Machine-learning estimates, not calculations

Task: estimate the estimated r2SCAN+rVV10 result for trigonal SiO2(10-10) with an orthorhombic ScSi(001) overlayer (remark: this method failed a lab check: work of separation).
Answer: W_sep 2.7 J/m²

Task: estimate the estimated r2SCAN+rVV10 result for tetragonal SnO(001) with a hexagonal ScB2(11-20) overlayer (remark: this method failed a lab check: work of separation).
Answer: W_sep 0.99 J/m²

Task: estimate the estimated r2SCAN+rVV10 result for rhombohedral La2GeI2(0001) with a tetragonal YSi2(001) overlayer (remark: this method failed a lab check: work of separation).
Answer: W_sep 0.34 J/m²

Task: estimate the estimated r2SCAN+rVV10 result for fcc Th(111) with an A15 Nb3Au(110) overlayer.
Answer: W_sep 3.3 J/m²

Q: What does estimated r2SCAN+rVV10 give for hexagonal Na3P(0001) with a tetragonal Ni3P(110) overlayer (remark: this method failed a lab check: work of separation)?
A: The W_sep is 0.99 J/m².

Q: What does estimated r2SCAN+rVV10 give for rhombohedral RbSmO2(10-14) with a rhombohedral CaMgC2O6(10-14) overlayer?
A: The W_sep is 0.74 J/m².

Q: What does estimated r2SCAN+rVV10 give for Pm-3m CoGa(110) on F-43m NbRuSb(100) (remark: this method failed a lab check: work of separation)?
A: The W_sep is 2.21 J/m².

Q: What does estimated r2SCAN+rVV10 give for P63/mmc Zr(10-11) on F-43m InP(100) (remark: this method failed a lab check: work of separation)?
A: The W_sep is 3.68 J/m².